Properties predicted by machine learning for possibly hypothetical materials (not simulated directly):

With ML-r²SCAN, we obtain for Co2TiGa (space group Fm-3m) a logarithmic derivative of the magnetic moment with respect to volume of 1.94.
With ML-r²SCAN, we obtain for Al3 Cu12 Mn6 Ni10 Sc3 (space group P31m, #157) a logarithmic derivative of the magnetic moment with respect to volume of 0.55.
Calculations on Ag2 F14 Mn2 Pb2 Sr1 (space group P2/m, #10) with ML-r2SCAN+U yield a logarithmic derivative of the magnetic moment with respect to volume of 0.02.
With ML-r²SCAN, we obtain for Cu4 O9 P2 (space group P1̄, #2) a logarithmic derivative of the magnetic moment with respect to volume of 0.05.
With ML-r²SCAN, we obtain for Ti3Co4Cu (space group R-3m) a logarithmic derivative of the magnetic moment with respect to volume of 2.77.
With ML-r2SCAN+U, we obtain for Al4 Mn13 O28 Sb2 Si2 (space group C2/m, #12) a logarithmic derivative of the magnetic moment with respect to volume of 0.07.
Calculations on Zr2TaGa2Ir3 (space group R3m) with ML-r²SCAN yield a logarithmic derivative of the magnetic moment with respect to volume of 1.83.
With ML-r²SCAN, we obtain for La2Mn6NiGe3Rh8 (space group Pm) a logarithmic derivative of the magnetic moment with respect to volume of 0.48.
With ML-r2SCAN+U, we obtain for Ba2 Fe1 O6 Tb1 (space group Fm3̄m, #225) (remark: 4f moments left out) a logarithmic derivative of the magnetic moment with respect to volume of 0.56.
With ML-r2SCAN+U, we obtain for Ag1 Fe1 K2 O3 (space group Cmme, #67) a logarithmic derivative of the magnetic moment with respect to volume of 0.11.
Calculations on Ba2CrTaO6 (space group Fm-3m) with ML-r2SCAN+U yield a logarithmic derivative of the magnetic moment with respect to volume of 0.20.